Rough figures, taken from calculations and perturbed at random.

According to approximate r2SCAN, the relative energy of the most stable configuration found at 3.78 Å separation (q = -2, closest pair set to zero) for the complex formed by nitrogen on the oxygen site and nitrogen on the oxygen site in anatase titania (remark: a level of N_O–N_O may be missing) equals about -0.2 eV.
The approximate r2SCAN data give the relative energy of the most stable configuration found at 4.81 Å separation (q = +1, closest pair set to zero) for N on O's site next to a vacancy of O in monoclinic HfO2 (P21/c) as 0.49 eV.
Note that the approximate r2SCAN relative energy of the most stable configuration found at 3.81 Å separation (q = +2, closest pair set to zero) for F on O's site next to Sb on Sn's site in rutile SnO2 (P42/mnm) is -0.3 eV.
With approximate r2SCAN, the relative energy of the most stable configuration found at 3.86 Å separation (q = +1, closest pair set to zero) for the complex formed by chlorine on the oxygen site and gallium on the aluminum site in sapphire (aluminum oxide) is 0.1 eV.
The approximate r2SCAN value of the relative energy of the most stable configuration found at 4.87 Å separation (q = 0, closest pair set to zero) for the complex formed by fluorine on the oxygen site and nitrogen on the oxygen site in cubic yttria (#206) is 0.1 eV.
According to approximate r2SCAN, the relative energy of the most stable configuration found at 5.87 Å separation (q = +2, closest pair set to zero) for the complex formed by silicon on the gallium site and silicon on the gallium site in CuAu-type InGaAs₂ (alloy with ordered site occupancy) (remark: Si_Ga–Si_Ga(+2) can rearrange into a lower defect) equals about 0.0 eV.
For reference, the approximate r2SCAN relative energy of the most stable configuration found at 4.63 Å separation (q = -3, closest pair set to zero) for the complex formed by calcium on the zirconium site and nitrogen on the oxygen site in monoclinic zirconium dioxide (#14) is -0.3 eV.
Going by approximate r2SCAN, the relative energy of the most stable configuration found at 3.73 Å separation (q = +3, closest pair set to zero) for the complex formed by fluorine on the nitrogen site and germanium on the gallium site in GaN (gallium(III) nitride) should be -0.70 eV.
If approximate r2SCAN is used for the complex formed by fluorine on the oxygen site and scandium on the magnesium site in MgO (magnesia), the resulting relative energy of the most stable configuration found at 4.7 Å separation (q = +2, closest pair set to zero) is -0.16 eV.
Here the relative energy of the most stable configuration found at 4.79 Å separation (q = -1, closest pair set to zero) for N on O's site next to Y on La's site in hexagonal La2O3 (P-3m1) is given by approximate r2SCAN as 0.1 eV.
Based on approximate r2SCAN, the relative energy of the most stable configuration found at 4.51 Å separation (q = +1, closest pair set to zero) for the complex formed by aluminum on the gallium site and silicon on the gallium site in InGaZnO₄ (IGZO) (#10, alloy with ordered site occupancy) is estimated at about -0.13 eV.
As for the complex formed by niobium on the zirconium site and a vacancy on the oxygen sublattice in monoclinic zirconium dioxide, the relative energy of the most stable configuration found at 4.31 Å separation (q = +3, closest pair set to zero) with approximate r2SCAN comes out at -0.07 eV.
For a system consisting of Mg on Ga's site next to S on N's site in wurtzite GaN (P63mc), the approximate r2SCAN relative energy of the most stable configuration found at 4.54 Å separation (q = 0, closest pair set to zero) is about 0.16 eV.
System: the complex formed by a magnesium substitutional and a nitrogen substitutional in C (carbon) (#227); functional: approximate r2SCAN; relative energy of the most stable configuration found at 2.95 Å separation (q = -1, closest pair set to zero): 3.03 eV.
Density functional theory with approximate r2SCAN puts the relative energy of the most stable configuration found at 4.81 Å separation (q = 0, closest pair set to zero) for the complex formed by fluorine on the oxygen site and lanthanum on the zirconium site in monoclinic zirconium dioxide (#14) at about 0.12 eV.
The approximate r2SCAN prediction for the relative energy of the most stable configuration found at 3.89 Å separation (q = 0, closest pair set to zero) of the complex formed by carbon on the silicon site and titanium on the silicon site in beta-silicon nitride is about 0.32 eV.
Note that the approximate r2SCAN relative energy of the most stable configuration found at 3.86 Å separation (q = +1, closest pair set to zero) for the complex formed by chlorine on the oxygen site and gallium on the aluminum site in sapphire (aluminum oxide) is about 0.1 eV.
Here the relative energy of the most stable configuration found at 3.85 Å separation (q = -1, closest pair set to zero) for the complex formed by calcium on the aluminum site and gallium on the aluminum site in α-aluminum oxide (#167) is given by approximate r2SCAN as about 0.09 eV.
